Properties predicted by machine learning for real and hypothetical materials (not simulated directly):

Calculations on the MgEr/ZnO(0001) interface with ML-DFT (r2SCAN) yield an interface energy of -7.1 J/m².